AlGa₃Bi₂O₈ (Pc) by ML-r2SCAN0 -> estimated bandgap 3.43 eV
glassy Mg₀.₃₃Al₀.₂₈Si₀.₂₄Ta₀.₁₅O₁.₆₀₅ by an ML model of a learned potential -> mass density 3.78 g/cm³
Ir(111) on La2SiO5(−101) (X1 oxyorthosilicate structure) by ML-r2SCAN+rVV10 with HSE06 band edges -> electron Schottky barrier 3.49 eV
La5Si4 (Cmce) by ML-r²SCAN -> formation enthalpy -0.75 eV per atom